CuPaSeS in C2/m
functional: ML-DFT-r2SCAN
enthalpy of formation: -1.23 eV atom⁻¹